Estimates for ideal, clean interfaces

Compound	Functional	Remark	Interfacial work of separation [J/m^2]
film of MnAs(10-10) on t-ZrO2(001)	surrogate r2SCAN+rVV10	this method failed a lab check: work of separation	0.7